Estimated by a model fitted to DFT

Formula  Symmetry  Case  Method  Remark  Result
rutile SnO₂  No. 136  In_Sn-Clᵢ  ML-predicted HSE06 hybrid DFT  shallow levels aren't counted  charge-state transition level (+/0) under the CBM 2.08 eV
wurtzite BeO  No. 186  Cu_Be-Hᵢ  ML-predicted HSE06 hybrid DFT  shallow levels aren't counted  charge-state transition level (+/0) under the CBM 6.92 eV
HfZrO4  Pc  As on Hf's site next to Sr on Hf's site, an ordered alloy  ML-estimated HSE06 hybrid DFT  shallow levels aren't counted  charge-state transition level (3-/5-) under the CBM 0.5 eV
cuprite Cu₂O  -  C_O-Mn_Cu  ML-predicted HSE06 hybrid DFT  shallow levels aren't counted  charge-state transition level (0/-) under the CBM 0.08 eV